Surrogate-model predictions

[ML-HSE06] 3C-SiC, interstitial C atom as a nearest neighbour of substitutional Zn on the C site (remark: shallow levels aren't counted): +3/+2 level, VBM-referenced = 0.06 eV
[ML-estimated HSE06] 2H-MoS2 (P63/mmc), substitutional N on the S site next to one Ca atom in place of a host Mo atom: pair binding energy (Ca_Mo(-2) + N_S(-1) → Ca_Mo–N_S(-3)) = -0.55 eV
[ML-predicted HSE06] β-Ga2O3, C_Ga-Na_Ga complex (remark: shallow levels aren't counted): +2/+1 transition level relative to the CBM (downward) = 3.73 eV
[ML-HSE06] diamond, extra Cl atom between lattice sites in the first coordination shell of N occupying one C site: neutral-state association energy = 3.5 eV
[estimated r2SCAN] ZnTe (F-43m), Ga migration by the vacancy mechanism, zinc-blende, on Te's site, paired with a vacancy of Te, charge +3: migration barrier = 1.35 eV
[estimated HSE06] alpha-quartz SiO2, Sn at a Si site beside Ba substituting for Si (remark: shallow levels aren't counted): +1/0 thermodynamic level (from VBM) = 1.15 eV
[ML-predicted HSE06] MgO (Fm-3m), Sc_Mg-N_i pair: binding energy of the -1 complex = 0.7 eV
[estimated HSE06] zincite (ZnO), N at a site normally held by O as a nearest neighbour of Al at a site normally held by Zn: energy released by the reaction Al_Zn(+1) + N_O(0) → Al_Zn–N_O(+1) = 0.03 eV
[ML-predicted HSE06] monoclinic ZrO2, Be_Zr-F_i pair (remark: shallow levels aren't counted): thermodynamic charge transition level (-1/-3) from the valence band = 2.29 eV
[ML-estimated HSE06] Hf0.5Zr0.5O2 in hafnia's polar orthorhombic form, with Hf and Zr in alternate (001) planes, K on the Zr site next to Mg at a Hf site (remark: shallow levels aren't counted): -2/-3 transition level relative to the CBM (downward) = 4 eV
[estimated HSE06] α-Al2O3, nearest-neighbor pair of magnesium in place of one aluminum atom and beryllium substituting for aluminum (remark: shallow levels aren't counted): 0/-1 level, VBM-referenced = 1.35 eV
[ML-estimated HSE06] Cu2O (Pn-3m), complex of a single S atom replacing O and La at a site normally held by Cu at nearest-neighbour separation: E_B (neutral) = 0.11 eV
[ML-estimated HSE06] germanium, nearest-neighbor pair of interstitial O and substitutional Ni on the Ge sublattice (remark: shallow levels aren't counted): energy of the 0/-2 transition above the valence band top = 0.52 eV
[surrogate HSE06] GeO2, +1 state of interstitial As, α-quartz: kinetic barrier to long-range diffusion = 1 eV
[ML-estimated HSE06] rutile SnO2, nearest-neighbour pair of a single Mo atom replacing Sn and a vacancy left by a missing Sn atom: binding energy associated with Mo_Sn(+2) + v_Sn(0) → Mo_Sn–v_Sn(+2) = 1.38 eV
[ML-predicted HSE06] bixbyite Y2O3, Ba on Y's site next to Ge on Y's site: binding energy of the neutral pair = 4.2 eV
[ML-estimated HSE06] zinc-blende InP (F-43m), Be on In's site next to Cl on P's site: fixed-charge binding energy (q = +1) = 0.95 eV
[ML-predicted HSE06] Si-I, interstitial iron beside phosphorus substituting for silicon: binding energy (positive if they attract) (P_Si(+1) + Fe_i(+1) → P_Si–Fe_i(+2)) = -0.47 eV
[ML-HSE06] InGaZnO4 (P2/m), Ba_Ga-Ta_Ga pair, an ordered alloy: binding energy (positive if they attract) (Fermi level at the conduction band's bottom) = 0.85 eV
[ML-predicted HSE06] rutile TiO2 (P42/mnm), F on O's site next to interstitial Co: charge-conserving binding energy for F_O(+1) + Co_i(+2) → F_O–Co_i(+3) = -0.09 eV
[ML-HSE06] zinc-blende ZnS (F-43m), nearest-neighbour configuration of an extra K atom between lattice sites and substitutional F on the S site (remark: shallow levels aren't counted): +2/0 transition level relative to the CBM (downward) = 1.25 eV
[ML-HSE06] cubic BAs (F-43m), Fe substituting for B beside a Cu atom occupying a B site: binding energy for Cu_B(0) + Fe_B(-1) → Cu_B–Fe_B(-1) = 0.8 eV
[ML-estimated HSE06] rhombohedral LaAlO3, nearest-neighbor pair of P substituting for La and As replacing an O atom (remark: shallow levels aren't counted): (+1/-1) level measured from the valence band maximum = 3.4 eV
[ML-predicted HSE06] wurtzite GaN, nearest-neighbor pair of substitutional Te on the N sublattice and an I atom occupying a N site (remark: shallow levels aren't counted): transition level above valence band (+3/+1) = 2.55 eV
[estimated HSE06] wurtzite AlN (P63mc), Mn on Al's site next to Re on Al's site (remark: shallow levels aren't counted): +1/0 level, VBM-referenced = 2.43 eV
[estimated HSE06] zinc-blende GaSb, Y_Ga-V_Sb complex: energy gain upon Y_Ga(0) + v_Sb(-1) → Y_Ga–v_Sb(-1) = 0.82 eV
[surrogate HSE06] h-BN, Ga_B substitution paired with an Y_B substitution: binding energy (positive if they attract) (Ga_B(-1) + Y_B(0) → Ga_B–Y_B(-1)) = 0.53 eV
[ML-estimated r2SCAN] LiTaO3, Fe on interstitial sites in charge state 0, rhombohedral: rate-limiting migration barrier = 0.82 eV
[ML-predicted HSE06] CuAu-I ordered InGaAs2 (P-4m2), Ba_Ga substitutional defect adjacent to substitutional Cd on the In site, an ordered alloy: binding energy for Ba_Ga(+1) + Cd_In(-1) + h⁺ → Ba_Ga–Cd_In(+1) = 0.47 eV
[ML-HSE06] HfO2 (Pca21), I substituting for O paired with the P-on-Hf substitution at nearest-neighbour distance: energy lowering upon pairing, I_O(+3) + P_Hf(+1) → I_O–P_Hf(+4) = 1.02 eV
[ML-r2SCAN] Si3N4 (P63/m), Nb migration by the interstitial mechanism, β-phase, charge +2: energy barrier for diffusion (excluding formation) = 1.26 eV
[surrogate r2SCAN] Ru (P63/mmc), Be hopping via vacancies, hcp, on Ru's site, paired with a vacancy of Ru: kinetic barrier to long-range diffusion = 1.67 eV